Values estimated by a neural network for real and hypothetical materials (not simulated directly)

[ML-DFT-HSE06] ZrS2 in R-3m, interstitial H (remark: further charges may be stable): (0/1+) defect level above the top of the valence band = 1.67 eV
[ML-DFT-HSE06] beta-bismuth oxide, Cl substituting for O (Cl_O) (remark: further charges may be stable): (0/1+) defect level above the top of the valence band = 2.62 eV
[ML-r2SCAN+rVV10 with HSE06 band edges] BaMg2P2 in P-3m1, Al on Mg's site (remark: further charges may be stable): (0/1+) defect level above the top of the valence band = 1.76 eV
[ML-DD-RSH-CAM] LiY2C3H in P4/mbm, missing C atom (v_C) (remark: further charges may be stable): (0/1+) defect level above the top of the valence band = 0.97 eV
[ML-DD-RSH-CAM] Ga2O3(SeO3)2 in P21/c, interstitial O (O_i) (remark: further charges may be stable): (0/1+) defect level above the top of the valence band = 3.32 eV
[ML-DD-RSH-CAM] Ac2O2(O2) in C2/m, Cl substituting for O (Cl_O) (remark: further charges may be stable): (0/1+) defect level above the top of the valence band = 3.05 eV
[ML-DFT-HSE06] Au2O(SeO3)2 in Pba2, interstitial H (remark: further charges may be stable): (0/1+) defect level above the top of the valence band = 2.08 eV
[ML-DFT-HSE06] Li2W2O7 in P-1, F on O's site (remark: further charges may be stable): (0/1+) defect level above the top of the valence band = 3.72 eV
[ML-DFT-HSE06] gallium antimonide (GaSb) in F-43m, interstitial Sb (Sb_i) (remark: further charges may be stable): (0/1+) defect level above the top of the valence band = 0.28 eV
[ML-r2SCAN with HSE06 band edges] Cu2InAlS4 in I-42m, F on S's site (remark: further charges may be stable): (0/1+) defect level above the top of the valence band = 1.13 eV
[ML-DFT-HSE06] LaV2O6(IO3) in Pbcm, Zr on La's site (remark: further charges may be stable): (0/1+) defect level above the top of the valence band = 2.86 eV
[ML-r2SCAN+rVV10 with HSE06 band edges] barium hexafluoroantimonate (BaSb2F12) in P-1, H interstitial (H_i) (remark: further charges may be stable): (0/1+) defect level above the top of the valence band = 5.36 eV